Na6GaP3: ML-estimated ionization energy = 3.82 electron-volts